crystal & symmetry & case & method & remark & result \\
\hline
CaSnO3 (001) (Pnma) grown on InP (110) (F-43m) & - & - & ML-r2SCAN+rVV10 & this method failed a lab check & work of separation W_sep 1.4 J/m2 \\
K2Nb6As3Si6 & #189 & (20-21) surface & an ML model of the study of adsorption in HSE06+D4 (starting from r2SCAN+rVV10's structures) & - & energy of adsorption of oxygen from D4-corrected HSE06 -1.8 eV \\
Im-3m Fe(110) on R-3m MgAl2Se4(0001) & - & - & ML-r2SCAN+rVV10 with HSE06 band edges & this method failed a lab check & Schottky barrier height for electrons 0.3 eV \\
SrSbO2Cl & Cmcm & (010) surface & ML-r2SCAN+rVV10 & - & surface energy γ 0.5 J/m2 \\
La2Pd3Al4Ge & #115 & - & ML-r²SCAN & - & plasma frequency ω_p 3.9 eV \\
potassium scandium diphosphate & #15 & - & ML-r²SCAN & - & formation energy -2.9 eV per atom \\
a-Sb32Te68 & - & - & ML-HSE06 & a learned potential made the glass & predicted band gap E_g excluding band-tail states 1.1 eV \\
TlBe2(BO3)F2 & #155 & - & ML-r²SCAN & without LO-TO splitting & top zone-centre optical mode 1285 cm⁻¹ \\
1L PtTe2/Rh (100) interface & - & - & ML-r2SCAN+rVV10 & - & work of separation without relaxation 2.2 J/m2 \\
K2Se2O5 & #14 & pair of Se_K and K_Se antisite defects, charge: 0 & ML-r2SCAN+rVV10 & - & total energy change on exchanging the positions of two nearby atoms 2.7 eV \\
Tl2ZnNiF6 & #225 & - & ML-r2SCAN+U & - & conduction-band effective mass 0.9 m_e \\
sulvanite-type copper tantalum telluride & - & H interstitial defect (H(i)) & ML-DD-RSH-CAM & further charges may be stable & E(0/-) - E_VBM 0.9 eV \\
In2Ir3Si & #166 & - & ML-r²SCAN & - & formation energy -0.4 eV per atom \\
CuInAsTe & C2/m & (001) surface & an ML model of the study of adsorption in HSE06+D4 (starting from r2SCAN's structures) & - & E_ads of COOH (HSE06+D4) -0.4 eV \\
SrCu2Al2Si & #65 & (130) surface & ML-r²SCAN & - & E_ads(N) from r2SCAN -1.1 eV \\
ordered Al3Ga2SeI4.5Br4.5 & #2 & - & ML-r²SCAN & - & bulk modulus 8 GPa \\
Cd2FeSbO6 & #146 & - & ML-r2SCAN+U & without LO-TO splitting & top zone-centre optical mode 684 cm⁻¹ \\
AlN (10-10) contacted by ScCu2Ga & - & - & ML-r²SCAN & - & interface energy per unit area 1.2 J/m2 \\
Mg2Zn6Ga7Se18 & Pm-3 & - & ML-r2SCAN+rVV10 & - & predicted E_gap 0.0 eV \\
BiTi8O7 (010) (Cmmm) grown on RbHoS2 (10-11) (R-3m) & - & - & ML-r2SCAN+rVV10 & this method failed a lab check & work of separation W_sep 0.5 J/m2 \\
junction between NaTa0.25Sb0.75O3 and La0.5Y0.5ScO3 grown on Sr0.5Pb0.5Zr0.5Sn0.5O3(001) & - & - & an ML model of a dielectric-dependent hybrid+SOC & this method failed a lab check & valence band offset (NaTa0.25Sb0.75O3 relative to La0.5Y0.5ScO3) -0.4 eV \\
Ga4GeSb2Se & #121 & (110) surface & ML-r²SCAN & - & E_ads(Cl) from r2SCAN -0.9 eV \\
Tm2PtGe6 & #12 & (221) surface & ML-r²SCAN & - & WF 4.2 eV \\
CuP4N7 & #31 & - & ML-r2SCAN+rVV10 & - & predicted E_gap 3.1 eV \\
β-Ga2O3 (010) contacted by NbPd3 & - & - & ML-r2SCAN with HSE06 band edges & this method failed a lab check & Schottky barrier height for electrons 0.5 eV \\
La3Au3Al & #12 & - & ML-r²SCAN & - & plasma frequency ω_p 2.6 eV \\
Ba3GdAlS6 & #167 & T/K = 300 & ML-r2SCAN+rVV10 & - & isotopically pure lattice thermal conductivity 2.4 W/m·K \\
Zr5Pb2H4 & #139 & (001) surface & ML-r²SCAN & - & WF 4.6 eV \\
SrLaAgTe3 & #12 & - & ML-r2SCAN and r2SCAN+rVV10 & - & static relative permittivity 16 \\
6H-SiC (0001) contacted by AuSb2 & - & - & ML-r2SCAN with HSE06 band edges & this method failed a lab check & Schottky barrier height for electrons 1.1 eV \\
Sr2F3Cl & Pm & - & ML-r²SCAN & - & ε_∞ 2.4 \\
amorphous 73.1Al2O3-19.2La2O3-7.7SiO2 (mol%) & - & - & ML-r2SCAN with HSE06's shift & a learned potential made the glass; this method failed a lab check & predicted Tauc-plot optical bandgap 6.2 eV \\